a-Fe47P20Si33 by ML-r2SCAN meta-GGA (remark: a learned potential made the glass) => mass density ρm 5.80 g/cc